Estimates, from a fitted model

# ML-estimated elastic constant C11 [GPa]; ML-estimated Debye temperature [K]; ML-estimated highest zone-center phonon frequency [cm⁻¹]; ML-estimated rigidity modulus [gigapascals]
AuPt is 306 209 150 51
ClPd is 45.4 171 324 11.6
FePF is 255 556 536 89
CaIF is 66 207 343 15.1